Ta5Si3N [P63/mcm] was studied in ML-r2SCAN, where its reflectance at a wavelength of 450 nm equals 50.0 %.